Estimated by a model fitted to DFT

With ML-r2SCAN+rVV10, we obtain for Immm Sr2PdO3(001) on R-3m RbSmS2(0001) a work of separation per unit area of 0.28 J/m2. With ML-r2SCAN+rVV10, we obtain for the interface between Co(0001) and TiAl-terminated Ti3AlN(111) (remark: this method has passed no lab check, and failed one on pairs that react) an interface separation energy of 4.76 J/m2.